ML-r²SCAN gives CoLaOs₂Y₆Zn [I4/mmm, No. 139] a bulk modulus of 64 GPa.